Machine-learning estimates, not calculations

According to ML-estimated HSE06, the vacancy-potassium pair (V_Si–K_i) in zinc-blende Si0.5Ge0.5 (an ordered alloy) (remark: shallow levels aren't counted) has a trap level Et − Ev (0/−) of 0.4 eV.
At the ML-HSE06 level, the calcium-lithium pair (Ca_Al–Li_Al) in α-aluminium oxide [#167] (remark: shallow levels aren't counted) shows a trap level Et − Ev (0/−) of 1.41 eV.
At the ML-predicted HSE06 level, the lanthanum-manganese pair (La_Ga–Mn_Ga) in hexagonal gallium(III) nitride (remark: shallow levels aren't counted) shows a trap level Et − Ev (0/−) of 1.84 eV.
At the ML-predicted HSE06 level, the chlorine-copper pair (Cl_i–Cu_i) in hafnon (hafnium orthosilicate) shows an association energy (EF at the VBM, isolated defects minus complex) of -1.46 eV.
According to ML-predicted HSE06, the indium-iron pair (In_Hf–Fe_i) in monoclinic hafnium dioxide [#14] has an association energy ((In_Hf-Fe_i)^3+ from In_Hf^- + Fe_i^4+, isolated defects minus complex) of 1.42 eV.
According to ML-r²SCAN, migration of the Ta_B–V_B pair in zinc-blende boron monoarsenide (neutral) has a migration barrier of 3.79 eV.
According to ML-estimated HSE06, the aluminum-scandium pair (Al_Si–Sc_Si) in beta-trisilicon tetranitride (remark: shallow levels aren't counted) has a trap level Et − Ev (+/0) of 0.03 eV.
At the surrogate HSE06 level, I on O's site next to Ti on Mg's site in MgO [Fm-3m] shows an association energy (EF at the CBM, isolated defects minus complex) of 1.05 eV.
According to surrogate r²SCAN, migration of the Ni_C–V_C pair in 3C-carborundum (+2 charge state) has a migration barrier of 5.83 eV.
According to ML-estimated HSE06, interstitial vanadium diffusion in zinc-blende ZnS (neutral) has a migration barrier of 1.14 eV.
According to ML-estimated HSE06, the nitrogen-silicon pair (N_Sb–Si_Sb) in cubic gallium(III) antimonide has an association energy ((N_Sb-Si_Sb)^- from N_Sb^0 + Si_Sb^-, isolated defects minus complex) of -0.09 eV.
At the surrogate HSE06 level, the arsenic-magnesium pair (As_Ge–Mg_Ge) in rutile germanium oxide (remark: shallow levels aren't counted) shows a trap level Et − Ev (0/−) of 0.85 eV.